Neural-network predictions for materials that may not exist (not simulated directly).

VLu3Se4 (space group No. 121) by ML-r2SCAN meta-GGA -> magnetic moment 0.067 μB/atom
CuNiO4H4 (space group No. 14) by ML-r2SCAN+U+rVV10 -> magnetic moment 0.001 μB/atom
Sn15Ti48Pt (space group No. 42) by ML-r2SCAN meta-GGA -> magnetic moment 0.001 μB/atom
Mg2Sc3CrS8 (space group R-3m) by ML-r2SCAN+rVV10 -> magnetic moment 0.000 μB/atom